Estimated by a model fitted to DFT

Within ML-HSE06, B on Al's site next to Si on O's site in theta-Al2O3 [C2/m] (remark: shallow levels aren't counted) is found to have a double acceptor level (-1/-2) above E_v of 5.12 eV.
Within ML-HSE06, C substituting for O complexed with C substituting for O (CO–CO) in α-quartz germanium dioxide [P3121] (remark: shallow levels aren't counted) is found to have a donor level (+1/0) above E_v of 2.82 eV.
Te on O's site next to interstitial F in alpha-quartz SiO2 [P3221] was studied in ML-predicted HSE06 (remark: shallow levels aren't counted), where its acceptor level (0/-1) above E_v equals 3.57 eV.
Sr substituting for Mo complexed with a H interstitial defect (Sr_Mo–H_i) in 2H-molybdenum disulfide was studied in estimated HSE06 (remark: shallow levels aren't counted), where its donor level (+1/0) above E_v equals 0.05 eV.
Substitutional As complexed with a Fe interstitial defect (As_Si–Fe_i) in diamond cubic silicon was studied in ML-predicted HSE06 (remark: shallow levels aren't counted), where its donor level (+1/0) above E_v equals 1.05 eV.
Within ML-HSE06, Pt on Si's site next to interstitial K in 3C-SiC [F-43m] (remark: shallow levels aren't counted) is found to have an acceptor level (0/-1) above E_v of 1.54 eV.
K substituting for La complexed with Re substituting for La (KLa–ReLa) in rhombohedral lanthanum aluminate [R-3c] was studied in surrogate HSE06 (remark: shallow levels aren't counted), where its donor level (+1/0) above E_v equals 1.94 eV.
Ca on Hf's site next to Y on Hf's site in HfO2 [Pca21] was studied in ML-HSE06 (remark: shallow levels aren't counted), where its acceptor level (0/-1) above E_v equals 0.89 eV.
Hf substituting for Ga complexed with S substituting for As (HfGa–SAs) in ZB gallium arsenide was studied in ML-predicted HSE06 (remark: shallow levels aren't counted), where its transition level (+2/0) above E_v equals 1.04 eV.
A missing N atom complexed with a Li interstitial defect (v_N–Li_i) in hexagonal gallium nitride was studied in ML-predicted HSE06 (remark: shallow levels aren't counted), where its double donor level (+2/+1) above E_v equals 2.38 eV.